# Values estimated by a neural network for materials that may not exist

When the (010) surface of orthorhombic BaCd2O3 [Cmc21, no. 36] is calculated with ML-r2SCAN, the ionization energy is 4.4 eV.
We ran ML-r2SCAN+rVV10 on the (001) surface of monoclinic Al2PbCl8 [C2/c, no. 15] and found that its ionization energy is 8.2 eV.
When the (10-14) surface of rhombohedral Bi2Pb4S7 [R-3m, no. 166] is calculated with ML-r2SCAN, the ionization energy is 4.8 eV.
When the (0001) surface of rhombohedral AlVO4 (aluminum orthovanadate) [R-3, no. 148] is calculated with ML-r2SCAN, the ionization energy is 8.3 eV.
When the (011) surface of Cs2PbS3 [P-1] is calculated with ML-r2SCAN, the ionization energy is 4.6 eV.
We ran ML-r2SCAN on the (001) surface of orthorhombic CuLuBaSe3 [Pnma, no. 62] and found that its ionization energy is 2.9 eV.
When the (001) surface of monoclinic AlAs3O6 [P21, no. 4] is calculated with ML-r2SCAN+rVV10, the ionization energy is 6.1 eV.
When the (110) surface of cubic Sc6Cd4O12Te [I-43m, no. 217] is calculated with ML-r2SCAN, the ionization energy is 5.3 eV.
When the (01-14) surface of Sr2BaO3 [P-3m1] is calculated with ML-r2SCAN+rVV10, the ionization energy is 3.6 eV.
When the (001) surface of orthorhombic LaRb2Cl5 [Pnma, no. 62] is calculated with ML-r2SCAN+rVV10, the ionization energy is 6.6 eV.
We ran ML-r2SCAN+rVV10 on the (01-12) surface of trigonal CaSr2Se3 [P-3m1, no. 164] and found that its ionization energy is 4.8 eV.
When the (211) surface of orthorhombic Ca3SiP4 [Pnma, no. 62] is calculated with ML-r2SCAN, the ionization energy is 3.9 eV.
We ran ML-r2SCAN on the (100) surface of orthorhombic La2Ba2O5 [Cmce, no. 64] and found that its ionization energy is 3.1 eV.
When the (100) surface of Na2SiO3 [Cmc21] is calculated with ML-r2SCAN, the ionization energy is 4.8 eV.
When the (130) surface of orthorhombic ThMgSe3 [Cmcm, no. 63] is calculated with ML-r2SCAN, the ionization energy is 5.2 eV.
We ran ML-r2SCAN on the (01-15) surface of rhombohedral In6HgBa6SrO14 [R-3, no. 148] and found that its ionization energy is 3.4 eV.
When the (001) surface of CdZn(NCs2)F3 [P21] is calculated with ML-r2SCAN, the ionization energy is 2.8 eV.
We ran ML-r2SCAN on the (100) surface of orthorhombic FeMnYO5 [Pbam, no. 55] and found that its ionization energy is 5.1 eV.
We ran ML-r2SCAN on the (100) surface of monoclinic C2H8N5O3P [P21/c, no. 14] and found that its ionization energy is 6.3 eV.
We ran ML-r2SCAN on the (0001) surface of rhombohedral B2Si3N6 [R-3c, no. 167] and found that its ionization energy is 6.3 eV.
When the (110) surface of tetragonal ZnGa2Se4 (zinc gallium selenide) [I-42m, no. 121] is calculated with ML-r2SCAN+rVV10, the ionization energy is 6.1 eV.
We ran ML-r2SCAN+rVV10 on the (0001) surface of rhombohedral BeRb4Sb2 [R-3m, no. 166] and found that its ionization energy is 2.5 eV.
We ran ML-r2SCAN on the (01-2) surface of triclinic C14H21N3OS [P-1, no. 2] and found that its ionization energy is 5.1 eV.
When the (0001) surface of rhombohedral Y2GeCl2 [R-3m, no. 166] is calculated with ML-r2SCAN+rVV10, the ionization energy is 4.5 eV.
When the (010) surface of triclinic NbSc2SrGeO8 [P1, no. 1] is calculated with ML-r2SCAN, the ionization energy is 4.5 eV.
We ran ML-r2SCAN on the (100) surface of monoclinic Sn3Cd2O8 [C2/m, no. 12] and found that its ionization energy is 6.4 eV.
When the (100) surface of monoclinic MnNaCsAs2O6 [Pc, no. 7] is calculated with ML-r2SCAN+U, the ionization energy is 4.4 eV.
We ran ML-r2SCAN+rVV10 on the (102) surface of tetragonal CdAl2S4 (cadmium thioaluminate) [I-4, no. 82] and found that its ionization energy is 6.5 eV.
We ran ML-r2SCAN+rVV10 on the (230) surface of InGaP2 [Pmn21] and found that its ionization energy is 5.5 eV.
We ran ML-r2SCAN on the (110) surface of cubic ZrO2 (zirconium oxide) [Fm-3m, no. 225] and found that its ionization energy is 6.2 eV.
When the (110) surface of orthorhombic Al2TaSb3O10 [Pmn21, no. 31] is calculated with ML-r2SCAN+rVV10, the ionization energy is 6.4 eV.
When the (0001) surface of rhombohedral Ga5Tl3O12 [R-3, no. 148] is calculated with ML-r2SCAN, the ionization energy is 7.1 eV.